Estimates, from a fitted model

For each compound: ML-estimated enthalpy of formation [eV/atom]; ML-estimated characteristic Debye temperature [kelvins]; ML-estimated polycrystalline Young's modulus [GPa]
TiB<sub>2</sub>C<sub>2</sub>: -0.51 1015 436
CuI2: -0.23 134 22.9
Co-Al-Os compound CoAlOs<sub>2</sub>: -0.22 361 295
Sm-Ir compound Sm<sub>5</sub>Ir<sub>3</sub>: -0.67 176 69
Al-Cu compound AlCu<sub>2</sub>: -0.21 375 137
NPt<sub>3</sub>: 0.24 240 181
Mg3BaNi2P4: -0.79 367 104
lithium germanide (LiGe<sub>2</sub>): -0.19 319 66